* HgSc2O4 [Fd-3m]: ML-HSE high-frequency dielectric constant ε∞ 4.45
* RaCa₂As₂ [P3̄m1, No. 164]: ML-r²SCAN and r²SCAN+rVV10 high-frequency dielectric constant ε∞ 6.52
* Sb(GdO₃)(PtO₃) [P31c, No. 159]: ML-r²SCAN high-frequency dielectric constant ε∞ (r2SCAN) 5.08
* KAlTeSe [Cc]: ML-r²SCAN high-frequency dielectric constant ε∞ (r2SCAN) 4.57
* Sr₆TiRu₂O₁₂ [P1, No. 1]: ML-HSE high-frequency dielectric constant ε∞ 5.68
* Rb₂CaSnO₄ [I4̄, No. 82]: ML-HSE high-frequency dielectric constant ε∞ 2.78
* Gd₂CrSO₈ [P1̄, No. 2]: ML-HSE high-frequency dielectric constant ε∞ 3.60
* CsFeBr₄ [Pnma, No. 62]: ML-r²SCAN+U+rVV10 and HSE06 high-frequency dielectric constant ε∞ 3.15
* LiZnBS₃ [Cc, No. 9]: ML-HSEsol high-frequency dielectric constant ε∞ 4.66
* NaZn₂InSe₄ [I4̄2m, No. 121]: ML-r²SCAN high-frequency dielectric constant ε∞ (r2SCAN) 5.85
* Hf₃O₃P₂ [Cmcm, No. 63]: ML-HSE high-frequency dielectric constant ε∞ 7.15
* AlAgP₄Os [P2₁/c, No. 14]: ML-r²SCAN high-frequency dielectric constant ε∞ (r2SCAN) 16.2
* Mg₃TiO₅ [C2/c, No. 15]: ML-HSE high-frequency dielectric constant ε∞ 3.49
* Li₁₂Mn₃Si₄O₂₀ [R3m, No. 160]: ML-r²SCAN high-frequency dielectric constant ε∞ (r2SCAN) 3.53
* LuV₃O₉ [C2/c, No. 15]: ML-r²SCAN high-frequency dielectric constant ε∞ 3.55
* TlAl₂As₃ [Cmc2₁, No. 36]: ML-HSE high-frequency dielectric constant ε∞ 10.2
* Ba₃Pb₃Ti₅GeO₁₈ [Cm, No. 8]: ML-HSE06, on the structure from r²SCAN+U high-frequency dielectric constant ε∞ 5.11
* LuCuGe₃WO₈ [I4mm, No. 107]: ML-r²SCAN high-frequency dielectric constant ε∞ (r2SCAN) 5.47
* Sr₄Ge₂O₇(OH)₂ [Cmc2₁, No. 36]: ML-r²SCAN high-frequency dielectric constant ε∞ 2.98
* Sr₃Al₃PSi₂O₁₄ [P321, No. 150]: ML-HSE high-frequency dielectric constant ε∞ 2.75
* InTiMoO₆ [P4₂nm, No. 102]: ML-HSE high-frequency dielectric constant ε∞ 5.80
* Fr₂Cd₃S₄ [Ibam, No. 72]: ML-r²SCAN and r²SCAN+rVV10 high-frequency dielectric constant ε∞ 4.55
* BaSm₂Ga₂O₇ [C2, No. 5]: ML-HSE high-frequency dielectric constant ε∞ 3.75
* Cs2TiF6 [P63mc]: ML-r²SCAN high-frequency dielectric constant ε∞ 2.27
* Cu3Ni(OH)6Br2 [R-3m]: ML-r²SCAN+U and HSE06 high-frequency dielectric constant ε∞ 3.43
* Ba3SiS5 [Pnma]: ML-r²SCAN high-frequency dielectric constant ε∞ (r2SCAN) 4.68
* KBe2(BO3)F2 [R32]: ML-r²SCAN high-frequency dielectric constant ε∞ 2.11
* Mn2VS4 [P-1]: ML-r²SCAN high-frequency dielectric constant ε∞ 12.7
* Li4AlB3O8 [P2/m]: ML-r²SCAN high-frequency dielectric constant ε∞ 2.57
* K2HPAt4·6H2O [Cc]: ML-HSE high-frequency dielectric constant ε∞ 3.13
* CaCdSi2As4 [I-4]: ML-r²SCAN and r²SCAN+rVV10 high-frequency dielectric constant ε∞ 10.3
* Sr₇Hf(BO₃)₆ [R3̄, No. 148]: ML-r²SCANh high-frequency dielectric constant ε∞ 2.86